Surrogate-model predictions

Compound, Method, Remark, Ideal work of separation [J m⁻²]
Rh(111) in contact with GaPO4(01−12) (berlinite structure), surrogate r2SCAN+rVV10, this method failed a lab check: a work of adhesion's change between two substrates, 1.18
NbTe2(20-1) grown on hexagonal C(0001), surrogate r2SCAN+rVV10, -, 0.33
Ti2O(10-10) grown on Hf3AlN(001), surrogate r2SCAN+rVV10, -, 3.78
MgAu(110) grown on K2SnCl6(110), surrogate r2SCAN+rVV10, this method failed a lab check: work of separation, 0.91
Fm-3m LaS(100) on R-3m CuGaO2(01-12), surrogate r2SCAN+rVV10, this method failed a lab check: work of separation, 1.1
NbIr(110) grown on Mo2C(010), surrogate r2SCAN+rVV10, -, 4.99
YCo5(0001) grown on GaSb(111)B, surrogate r2SCAN+rVV10, this method failed a lab check: work of separation, 2.69
ZrTe2(0001) grown on Ca3SiO(110), surrogate r2SCAN+rVV10, this method failed a lab check: work of separation, 1.04
P63/m LaBr3(10-10) on Immm Li2PdO2(011), surrogate r2SCAN+rVV10, -, 0.26
NbSe2(0001) grown on SrO2(001), surrogate r2SCAN+rVV10, this method failed a lab check: work of separation, 0.4
V6C5(0001) grown on Cr3C(010), surrogate r2SCAN+rVV10, -, 6.74
Pd3Te2(021) grown on InF3(01-12), surrogate r2SCAN+rVV10, this method failed a lab check: work of separation, 0.65
ScPt(111) grown on CaAg(001), surrogate r2SCAN+rVV10, -, 2.13
P42/nmc HfO2(100) on P3121 BeF2(10-10), surrogate r2SCAN+rVV10, -, 1.57
AgCoO2(10-10) grown on ZnSnP2(101), surrogate r2SCAN+rVV10, -, 1.05
I4/mmm Pa(101) on I4/mcm Mo5Si3(100), surrogate r2SCAN+rVV10, -, 4.17
TaB2(10-12) grown on HoHg(110), surrogate r2SCAN+rVV10, -, 3.16
LaRh(001) grown on RuS2(100), surrogate r2SCAN+rVV10, this method failed a lab check: work of separation, 2.07
Ga(010) in contact with ZrO2(210) (polar orthorhombic hafnia structure), surrogate r2SCAN+rVV10, this method failed a lab check: a work of adhesion's change between two substrates, 0.84
Pm-3n V3Si(100) on P63/mmc MoS2(0001), surrogate r2SCAN+rVV10, this method failed a lab check: work of separation, 1.5
Ni3C(10-14) grown on Mn2Au(103), surrogate r2SCAN+rVV10, -, 3.38
HoRh(110) grown on LiH(100), surrogate r2SCAN+rVV10, this method failed a lab check: work of separation, 1.1
YGa2(10-11) grown on AlGaN2(010) [wurtzite (10-10)], surrogate r2SCAN+rVV10, this method failed a lab check: work of separation, 1.82
CoB(210) grown on Cr3C2(001), surrogate r2SCAN+rVV10, -, 4.55